Predictions of a model fitted to DFT for real and hypothetical materials (not first-principles results):

Au4BeBr16Zn (P21/c, no. 14), Au on the Zn site, in the growth limit that most favours this defect by ML-r2SCAN with HSE06 band edges (remark: further charges may be stable) → midgap formation energy 0.37 eV
interface between CoSn2 and AlGaN2(10-10) by ML-r2SCAN → interfacial energy γ 1.69 J/m²
MgIn2S4(100) (Fd-3m)/B6O(01-12) (R-3m) interface by ML-r2SCAN+rVV10 with HSE06 band edges → VBM of MgIn2S4 relative to B6O -0.86 eV
BrSbSe2Zn4 (I-42m, no. 121) by ML-r2SCAN+D4 → modulus of elasticity in shear 20.2 GPa
LaMg2Rh (Cmcm, no. 63) by ML-r2SCAN → bulk modulus B 56 GPa
amorphous Ba37In31Ge32 oxide by ML-r2SCAN (remark: a learned potential made the glass) → static dielectric constant 12.7
Ca2O3Po2Se3 (01-1) surface (P-1, no. 2) by ML-r2SCAN+U+rVV10 → specific surface energy 0.47 J/m²
As6Li2Si7 (P2/m, no. 10), calculated at 300 K by ML-r2SCAN+rVV10 → lattice thermal conductivity without isotope scattering 3.4 W m⁻¹ K⁻¹
RbLuS2(0001) (R-3m)/CdSe(10-10) (P63mc) interface by ML-r2SCAN+rVV10 with HSE06 band edges → VBM of RbLuS2 relative to CdSe 1.63 eV
Ac2Te (100) surface (Pnnm, no. 58) by ML-RPBE → hydrogen adsorption energy calculated with the RPBE functional -0.76 eV
Be7Ga3Pd8 (Im-3, no. 204), neutral Be vacancy, Be-rich chemical potentials by ML-r2SCAN → ΔEf 0.41 eV
Ca3Ga4LuRh (P31m, no. 157) by ML-r2SCAN → modulus of elasticity in shear 32.8 GPa